Q: What does ML-HSE06 give for Np$_2$O$_5$(010) surface (C2/m) (from the bulk band edges)?
A: The E$_{vac}$ − E$_{VBM}$ is 6.74 eV.

Q: What does ML-HSEsol give for GdIn$_{13}$TeSe$_{20}$ (P1) (remark: without LO-TO splitting)?
A: The ω$_{max}$(Γ) is 236 cm^-1.

Q: What does ML-RPBE give for Y$_2$N$_3$(100) surface (Pnma)?
A: The RPBE ΔE$_{ads}$(*O) is -0.35 eV.

Q: What does ML-r²SCAN+U on a learned potential's paths give for Sr migration by the vacancy mechanism in Sr2Mn(PO4)2 (P21/c) (charge: 2, path: the easiest)?
A: The migration barrier E$_m$ is 1.83 eV.

Q: What does ML-r²SCAN+rVV10 give for AgZnInTe$_3$ (C222)?
A: The CBM effective mass is 0.086 m_e.

Q: What does ML-r²SCAN give for Gd$_2$ZnSe$_4$(100) surface (C2/m) (from the bulk band edges)?
A: The E$_{vac}$ − E$_{VBM}$ is 6.07 eV.

Q: What does ML-r²SCAN with HSE06 band edges give for the PdZn/3C-SiC(110) interface (remark: this method failed a lab check)?
A: The electron injection barrier is 0.72 eV.

Q: What does ML-r²SCAN give for crystalline Hf3AlN4 on amorphous Al2O3 with 7 O/nm² between them (remark: a learned potential made the glass; this method failed a lab check)?
A: The EWF is 4.35 eV.

Task: estimate the ML-r²SCAN result for amorphous Si53Al22Sc19Mg6 oxynitride with 13% N (remark: a learned potential made the glass).
Answer: predicted band gap including tail states 3.55 eV

Q: What does ML-r²SCAN+rVV10 give for Ni(111)/Hf-terminated HfB$_2$(0001) (remark: this method failed a lab check)?
A: The interfacial work of separation is 5.37 J/m2.

Task: estimate the ML-r²SCAN+rVV10 with HSE06 band edges result for the Pt$_3$Sn(111)/1L HfSe$_2$ junction (remark: this method failed a lab check).
Answer: electron injection barrier 0.32 eV

Q: What does ML-r²SCAN+U give for MnCuNb4O12 (P21)?
A: The elastic shear modulus is 59 GPa.

Q: What does ML-r²SCAN give for CeY$_3$O$_6$(100) surface (P2$_1$/m)?
A: The surface energy σ is 1.19 J/m2.

Q: What does ML-r²SCAN give for Y2Bi2O7 (P21)?
A: The bulk modulus is 111 GPa.

Q: What does ML-HSE06 give for MgHgZn$_2$Se$_4$ (I$\bar{4}$)?
A: The predicted VBM–CBM gap is 1.91 eV.

Q: What does ML-r²SCAN give for non-crystalline Sb$_{47}$Te$_{37}$Se$_{16}$ (remark: a learned potential made the glass)?
A: The static relative permittivity is 41.8.